formula & symmetry & system & theory & remark & result \\
\hline
BaO₂ deposited on monolayer MoSe₂ & - & - & ML-r2SCAN with hybrid band edges & a learned potential made the glass; this method failed a lab check & electron barrier 2.74 eV \\
MnCo₂Te₃ & R3 & - & ML-r2SCAN+rVV10 & - & estimated band gap 0.00 eV \\
trilithium tantalate (Li₃TaO₄) & P4₁22 & (110) facet & ML-r²SCAN & - & ionization potential 6.11 eV \\
Sc(0001)/monolayer WS₂ & - & - & ML-r2SCAN+rVV10 & - & unrelaxed work of separation 2.00 J/m² \\
Cu₂O₃H₃Br & P2₁/m & - & ML-r2SCAN+rVV10 & - & shear modulus 21.8 GPa \\
amorphous Nb64Ni36 oxynitride with 28% N & - & - & ML-r2SCAN+rVV10 & a learned potential made the glass & Young's modulus 113 GPa \\
As(01-12)/monolayer GaTe & - & - & ML-r2SCAN+rVV10 with HSE06 band edges & this method failed a lab check & electron barrier 0.82 eV \\
N-terminated diamond(100) contacted by Pd₃B & - & - & ML-r²SCAN & - & interface energy 3.73 J/m² \\
Pd₅LaSb & R-3 & (01-12) facet & ML-r²SCAN & - & work function 3.95 eV \\
Ag₂Mn₂Zr₃La₃ & C2/m & - & ML-r²SCAN & - & shear modulus 22.0 GPa \\
ScInTe3 & P3m1 & - & ML-r²SCAN & - & formation energy -0.92 eV per atom \\
amorphous Mg₀.₇Ti₀.₃O₀.₈₂N₀.₃₂ & - & - & ML-r²SCAN & a learned potential made the glass & static dielectric constant 15.7 \\
GaPd₂Zr₂Sb & I-42d & - & ML-r²SCAN & - & electronic permittivity by r2SCAN 19.3 \\
V₁₂NiTi₃O₃₂ & P-1 & - & ML-r2SCAN+U & - & formation energy -2.53 eV per atom \\
Fe₂Sr₂CaO₆ & I4/mmm & T = 300 K & ML-r2SCAN+U & - & isotopically pure lattice thermal conductivity 4.3 W/(m K) \\
PbCdVUO₆ & P6₃mc & - & ML-r2SCAN+U & - & hole mass 6.7 m_e \\
Ca2Zn3Ti4Ge & P-4m2 & - & ML-r²SCAN & - & plasma frequency 2.01 eV \\
VCa₂N₃ & Cmc2₁ & - & ML-HSE & - & electronic permittivity 5.43 \\
PbHfO3/Ba0.5Sr0.5TiO3 on PbTiO3(001) & - & - & an ML model of a dielectric-dependent hybrid + spin-orbit coupling & this method failed a lab check & hole barrier from the first layer into the second 0.56 eV \\
Bi₂ZrRb₂Te₉ & Cc & - & ML-r2SCAN+rVV10 & - & shear modulus 11.3 GPa \\
Nb₀.₈Ho₀.₂O₂.₃ deposited on GaN & - & - & ML-r2SCAN with hybrid band edges & a learned potential made the glass; this method failed a lab check; 4f levels left out & electron barrier 0.92 eV \\
AlInSi₂S₆ & P1 & (100) facet, from the bulk band edges & ML-HSE & - & ionization potential 6.85 eV \\
In₀.₄₃₇₅Ga₀.₅₆₂₅As₀.₉₃₇₅P₀.₀₆₂₅/ZnTe₀.₂₅Se₀.₇₅ heterostructure, pseudomorphic on GaAs(001) & - & - & ML-HSE06 + spin-orbit coupling & this method failed a lab check & electron barrier from the first layer into the second 0.53 eV \\
Zn₇Pt₄Ca₃ & C2/m & (010) facet & ML-r²SCAN & - & surface energy 1.05 J/m² \\